Calculated results with some random noise added

| formula | symmetry | case | functional | remark | result |
|---|---|---|---|---|---|
| monoclinic HfO2 | P21/c | S_O-F_i complex | approximate HSE06 | S_O–F_i(+3) can rearrange into a lower defect; S_O–F_i can rearrange into a lower defect; the host may rearrange around S_O–F_i(+3) | ε(+3/+2) above the valence band maximum 0.98 eV |
| α-Al2O3 | R-3c | iron replacing an aluminum atom | approximate HSE06 | - | ε(+1/0) − E_V 1.26 eV |